Machine-learning estimates, not calculations

[estimated r2SCAN+rVV10] antimony telluride (0001) covered by β-Co(111) (remark: this method failed a lab check: work of separation): work of separation = 1.37 J/m²
[estimated r2SCAN+rVV10] Ca4Sb2O(001) covered by trigonal silica(10-11): work of separation = 1.65 J/m²
[estimated r2SCAN+rVV10] silver subfluoride (10-10) covered by Sc3InN(110): work of separation = 3.52 J/m²
[estimated r2SCAN+rVV10] AgMg(110)–δ-MoN-structured molybdenum mononitride (0001) interface (remark: this method has passed no lab check, and failed one on pairs that react): work of separation = 2.61 J/m²
[estimated r2SCAN+rVV10] CaMgC2O6(10-11) covered by platinum(111) (remark: this method failed a lab check: work of separation): work of separation = 0.58 J/m²
[estimated r2SCAN+rVV10] silver(111)–BaO-terminated cubic perovskite-structured barium stannate (001) interface (remark: this method failed a lab check: a work of adhesion's change between two substrates): work of separation = 0.57 J/m²
[estimated r2SCAN+rVV10] manganese phosphorus trisulfide (001) covered by terbium monotelluride (100) (remark: this method failed a lab check: work of separation): work of separation = 0.66 J/m²
[estimated r2SCAN+rVV10] calcium fluoride (110) covered by β-Co(111) (remark: this method failed a lab check: work of separation): work of separation = 0.59 J/m²
[estimated r2SCAN+rVV10] cadmium tin arsenide (110) covered by copper aluminum disulfide (101): work of separation = 0.72 J/m²
[estimated r2SCAN+rVV10] cesium(110) covered by Nb6C5(11-1): work of separation = 0.99 J/m²
[estimated r2SCAN+rVV10] scandium trialuminide (100) covered by lanthanum monotelluride (100): work of separation = 1.26 J/m²
[estimated r2SCAN+rVV10] cubic hafnium oxide (111) covered by MgAu(111) (remark: this method failed a lab check: work of separation): work of separation = 1.01 J/m²